Machine-learning estimates, not calculations

α-quartz SiO2, B on Si's site next to Li on Si's site by estimated HSE06 (remark: shallow levels aren't counted) => position of the -2/-3 level above the VBM 4.64 eV
monoclinic HfO2 (space group P21/c), extra, interstitial O atom beside a Hf vacancy by ML-predicted HSE06 => complex binding energy, v_Hf(-4) + O_i(0) → v_Hf–O_i(-4) 1.27 eV